# Surrogate-model predictions for possibly hypothetical materials (not calculations)

We ran ML-DFT-r2SCAN on Sr3Lu4O9 (P2/m) and found that its estimated band gap E<sub>g</sub> is 3.5 eV. When NaSr3Lu (Pmm2) is calculated with ML-DFT-r2SCAN, the plasma frequency is 1.9 eV. When non-crystalline Sn<sub>0.12</sub>As<sub>0.04</sub>S<sub>0.84</sub> is calculated with ML-r2SCAN+rVV10 (remark: a learned potential made the glass), the formation energy relative to the pure elements is 0.0 eV/atom. When bilayer Mn2S3 is calculated with ML-r2SCAN+rVV10 (remark: this method failed a lab check), the separation energy per unit area is 0.40 J/m².